{"compound": "Al₂SrTe₄", "space_group": "P1̄", "system": "(100) slab", "method": "ML-r2SCAN+rVV10", "ionization energy [eV]": 5.4}
{"compound": "Fm-3m Au(100) on P-3m1 CaMg2Sb2(0001)", "method": "ML-r2SCAN+rVV10 with HSE06 band edges", "remark": "this method failed a lab check", "electron barrier [eV]": 0.8}